Machine-learning estimates, not calculations

germanium, Cr_Ge substitution next to N at a Ge site
functional: ML-predicted HSE06
E_B (neutral): 0.85 eV

zinc-blende AlAs, interstitial Ta atoms with charge +2
functional: ML-r2SCAN
migration barrier: 2.02 eV

bixbyite In2O3 [Ia-3], Na_In-C_i pair
functional: ML-predicted HSE06
charge-neutral pair binding energy: 5.82 eV

wurtzite AlN, As on N's site next to Si on Al's site
functional: ML-predicted HSE06
remark: shallow levels aren't counted
CBM-referenced depth of ε(+1/-1): 0.53 eV

zinc-blende GaAs, single Sr atom replacing Ga immediately neighbouring substitutional O on the As site
functional: ML-predicted HSE06
binding energy in the neutral charge state: 2.67 eV

wurtzite GaN [P63mc], S on N's site next to interstitial vanadium (V, which isn't a vacancy)
functional: ML-predicted hybrid DFT (HSE06)
pairing energy (energy cost of separating the pair) for (S_N-vanadium_i)^•••• formed from S_N^• + vanadium_i^•••: -1.6 eV

W [Im-3m], O_W–V_W pair, bcc
functional: ML-estimated r2SCAN
migration energy: 1.73 eV

Cu2O [Pn-3m], Nb replacing a Cu atom paired with an Y atom occupying a Cu site
functional: ML-predicted HSE06
energy released by the reaction Nb_Cu(+1) + Y_Cu(+2) → Nb_Cu–Y_Cu(+3): -0.69 eV

monoclinic ZrO2 [P21/c], complex of substitutional La on the Zr sublattice and Li in place of one Zr atom
functional: ML-HSE06
remark: shallow levels aren't counted
+1/0 thermodynamic level (from VBM): 0.59 eV

diamond (C), Be substituting for C and one O atom in an interstitial position on neighbouring sites
functional: estimated HSE06
reaction energy gain for Be_C(-1) + O_i(0) → Be_C–O_i(-1): 2.35 eV

monoclinic HfO2 [P21/c], substitutional Si on the Hf site in the first coordination shell of the Cr_i defect
functional: ML-HSE06
binding energy at E_F = the host's own trapped hole's level: 1.19 eV

zinc-blende InP, complex of substitutional La on the In sublattice and a missing P atom
functional: estimated HSE06
remark: shallow levels aren't counted
E(+1/-1) − E_VBM: 1.08 eV